Machine-learning estimates, not calculations

According to ML-estimated r²SCAN+rVV10, FeRh(110) [Pm$\bar{3}$m]/Sn(100) [I4$_1$/amd] has a work of separation of 2.54 J/m². At the ML-estimated r²SCAN+rVV10 level, InGaAs$_2$(001) [P$\bar{4}$m2] [zincblende (100)]/Li$_3$TaO$_4$(001) [C2/c] shows a work of separation of 0.98 J/m². At the ML-estimated r²SCAN+rVV10 level, FeCo(110) [Pm$\bar{3}$m]/SrF$_2$(111) [Fm$\bar{3}$m] (remark: this method failed a lab check: work of separation) shows a work of separation of 0.56 J/m². According to ML-estimated r²SCAN+rVV10, Sb(0001) [R$\bar{3}$m]/Fe$_2$O$_3$(0001) [R$\bar{3}$c] (remark: this method failed a lab check: work of separation) has a work of separation of 0.75 J/m². At the ML-estimated r²SCAN+rVV10 level, La$_3$TaO$_7$(100) [Cmcm]/BaO(100) [Fm$\bar{3}$m] shows a work of separation of 0.9 J/m². According to ML-estimated r²SCAN+rVV10, Co₂Si(100)/Cs₂PtCl₆(100) (remark: this method failed a lab check: work of separation) has a work of separation of 0.64 J/m². According to ML-estimated r²SCAN+rVV10, Zr$_5$Al$_3$C(10$\bar{1}$0) [P6$_3$/mcm]/LaCuOS(001) [P4/nmm] (remark: this method failed a lab check: work of separation) has a work of separation of 2.48 J/m². At the ML-estimated r²SCAN+rVV10 level, HoTl(111) [Pm$\bar{3}$m]/RbLaSe$_2$(0001) [R$\bar{3}$m] (remark: this method failed a lab check: work of separation) shows a work of separation of 0.54 J/m². At the ML-estimated r²SCAN+rVV10 level, CaGa$_2$As$_2$(11$\bar{2}$0) [R$\bar{3}$m]/ScF$_3$(110) [Pm$\bar{3}$m] shows a work of separation of 0.65 J/m². At the ML-estimated r²SCAN+rVV10 level, Pt(111) deposited on MnP-type NiSi(011) (remark: this method has passed no lab check, and failed one on pairs that react) shows a work of separation of 4.05 J/m². According to ML-estimated r²SCAN+rVV10, YB$_2$(10$\bar{1}$1) [P6/mmm]/GaSe(0001) [P$\bar{6}$m2] (remark: this method failed a lab check: work of separation) has a work of separation of 0.68 J/m². According to ML-estimated r²SCAN+rVV10, LaAsTe(100) [Pnma]/Ga$_2$Te$_5$(101) [I4/m] has a work of separation of 0.7 J/m². At the ML-estimated r²SCAN+rVV10 level, YSi$_2$(11$\bar{2}$0) [P6/mmm]/Be(10$\bar{1}$1) [P6$_3$/mmc] shows a work of separation of 1.81 J/m². At the ML-estimated r²SCAN+rVV10 level, YPo(100) [Fm$\bar{3}$m]/Ni$_3$C(10$\bar{1}$4) [R$\bar{3}$c] shows a work of separation of 2.54 J/m². At the ML-estimated r²SCAN+rVV10 level, TbMg(110) [Pm$\bar{3}$m]/GdGaO$_3$(100) [Pnma] (remark: this method failed a lab check: work of separation) shows a work of separation of 1.94 J/m². At the ML-estimated r²SCAN+rVV10 level, W$_2$C(101) [Pbcn]/MgSiAs$_2$(100) [I$\bar{4}$2d] (remark: this method failed a lab check: work of separation) shows a work of separation of 3.23 J/m². At the ML-estimated r²SCAN+rVV10 level, P63/mmc Os(0001) on R-3m BaNiF6(11-20) (remark: this method failed a lab check: work of separation) shows a work of separation of 2.22 J/m². At the ML-estimated r²SCAN+rVV10 level, BaSe$_3$(001) [P$\bar{4}$2$_1$m]/NaI(100) [Fm$\bar{3}$m] shows a work of separation of 0.19 J/m². According to ML-estimated r²SCAN+rVV10, HoRh(110) [Pm$\bar{3}$m]/LaCu$_2$(10$\bar{1}$1) [P6/mmm] has a work of separation of 2.41 J/m². According to ML-estimated r²SCAN+rVV10, Sr(0001) [P6$_3$/mmc]/Pa(110) [I4/mmm] has a work of separation of 1.61 J/m². At the ML-estimated r²SCAN+rVV10 level, Fm-3m TaN(100) on P63/mmc Ta4AlC3(0001) shows a work of separation of 3.8 J/m². At the ML-estimated r²SCAN+rVV10 level, P-3m1 BaMg2P2(0001) on R3m InGaZnO4(11-20) shows a work of separation of 1.9 J/m². According to ML-estimated r²SCAN+rVV10, Al(111) deposited on scheelite-type SrMoO$_4$(001) (remark: this method failed a lab check: a work of adhesion's change between two substrates) has a work of separation of 0.73 J/m². According to ML-estimated r²SCAN+rVV10, Pd(100) [Fm$\bar{3}$m]/SrSb$_2$O$_6$(10$\bar{1}$2) [P$\bar{3}$1m] (remark: this method failed a lab check: work of separation) has a work of separation of 1.42 J/m².